Estimates for ideal, clean interfaces

Within ML-estimated r2SCAN+rVV10, Pm-3m ErMg(110) on Fm-3m Rh(110) is found to have a separation work of 4.65 J/m2. Within ML-estimated r2SCAN+rVV10, Fd-3m YNi2(100) on Pm-3m HfRu(100) is found to have a separation work of 3.84 J/m2. tetragonal Mo3B2(110) on top of orthorhombic V3B4(001) was studied in ML-estimated r2SCAN+rVV10, where its separation work equals 6.04 J/m2. R-3c AlF3(10-11) on P63/mmc Na3P(10-10) was studied in ML-estimated r2SCAN+rVV10, where its separation work equals 1.15 J/m2. Within ML-estimated r2SCAN+rVV10, orthorhombic Ag3Sn(100) on top of orthorhombic ScAlN2(100) [wurtzite (11-20)] (remark: this method failed a lab check: work of separation) is found to have a separation work of 1.34 J/m2. Within ML-estimated r2SCAN+rVV10, R-3m NaRhO2(10-14) on I41/amd HfSiO4(110) is found to have a separation work of 1.1 J/m2. cubic ScN(100) on top of hexagonal WS2(0001) was studied in ML-estimated r2SCAN+rVV10, where its separation work equals 0.47 J/m2. hexagonal LiPd(10-10) on top of rhombohedral Fe2O3(0001) was studied in ML-estimated r2SCAN+rVV10 (remark: this method failed a lab check: work of separation), where its separation work equals 2.24 J/m2. Within ML-estimated r2SCAN+rVV10, CaMoO4(001) covered by CoAl(110) (remark: this method failed a lab check: a work of adhesion's change between two substrates) is found to have an ideal work of separation (W_sep) of 1.06 J/m2. Within ML-estimated r2SCAN+rVV10, Pm-3m MgPd(111) on Pm-3m TbZn(110) is found to have a separation work of 2.62 J/m2. pyrochlore Bi2Ir2O7(110) on top of cubic ZnS(110) was studied in ML-estimated r2SCAN+rVV10 (remark: this method failed a lab check: work of separation), where its separation work equals 0.94 J/m2. monoclinic TaSb2(001) on top of hexagonal Ru(0001) was studied in ML-estimated r2SCAN+rVV10, where its separation work equals 4.14 J/m2. Within ML-estimated r2SCAN+rVV10, R-3m HgIn(01-12) on P-3m1 Ta2C(0001) is found to have a separation work of 2.96 J/m2. tetragonal Ta2Se(001) on top of cubic SrHg(110) was studied in ML-estimated r2SCAN+rVV10, where its separation work equals 0.99 J/m2. Within ML-estimated r2SCAN+rVV10, orthorhombic ZrGe2(001) on top of trigonal BeF2(10-11) (remark: this method failed a lab check: work of separation) is found to have a separation work of 0.64 J/m2. Within ML-estimated r2SCAN+rVV10, C2/m Ni3Sn4(100) on Fm-3m NbN(100) is found to have a separation work of 2.29 J/m2. face-centered cubic Au(110) on top of tetragonal ZrSiS(001) was studied in ML-estimated r2SCAN+rVV10, where its separation work equals 0.96 J/m2. rhombohedral Bi(0001) on top of α-V3S(110) was studied in ML-estimated r2SCAN+rVV10, where its separation work equals 1.17 J/m2. cubic Ba3SnO(100) on top of layered perovskite Ca3Ti2O7(100) was studied in ML-estimated r2SCAN+rVV10 (remark: this method failed a lab check: work of separation), where its separation work equals 1.29 J/m2. Within ML-estimated r2SCAN+rVV10, trigonal Sc2C(01-11) on top of tetragonal PtS(110) (remark: this method failed a lab check: work of separation) is found to have a separation work of 3.08 J/m2. Within ML-estimated r2SCAN+rVV10, Fm-3m Al(100) on Fm-3m Au(111) is found to have a separation work of 2.72 J/m2. Within ML-estimated r2SCAN+rVV10, Li2O(111) covered by K(110) (remark: this method failed a lab check: a work of adhesion's change between two substrates) is found to have an ideal work of separation (W_sep) of 0.2 J/m2. full-Heusler Co2MnSn(111) on top of hexagonal Ti2AlC(0001) was studied in ML-estimated r2SCAN+rVV10, where its separation work equals 4.99 J/m2. hexagonal LiPd(0001) on top of hexagonal TaS2(0001) was studied in ML-estimated r2SCAN+rVV10, where its separation work equals 2.82 J/m2. Within ML-estimated r2SCAN+rVV10, cubic AgCl(100) on top of rhombohedral NaLuS2(10-14) is found to have a separation work of 1.05 J/m2. tetragonal AgYTe2(100) on top of cubic BP(100) was studied in ML-estimated r2SCAN+rVV10, where its separation work equals 1.47 J/m2. Within ML-estimated r2SCAN+rVV10, cubic Ir(100) on top of cubic HoTe(100) is found to have a separation work of 3.24 J/m2. antifluorite Rh2P(110) on top of orthorhombic Pt2Ge3(100) was studied in ML-estimated r2SCAN+rVV10, where its separation work equals 2.61 J/m2. NaCl-type GdSb(100) on top of tetragonal Mo3B2(201) was studied in ML-estimated r2SCAN+rVV10, where its separation work equals 2.6 J/m2. CsCl-type HoRh(111) on top of hexagonal Sc5Si3(0001) was studied in ML-estimated r2SCAN+rVV10, where its separation work equals 3.61 J/m2. Im-3m Na(111) on P-3m1 CaI2(0001) was studied in ML-estimated r2SCAN+rVV10 (remark: this method failed a lab check: work of separation), where its separation work equals 0.15 J/m2. cubic MgAu(100) on top of orthorhombic Rb2S5(001) was studied in ML-estimated r2SCAN+rVV10 (remark: this method failed a lab check: work of separation), where its separation work equals 1.87 J/m2.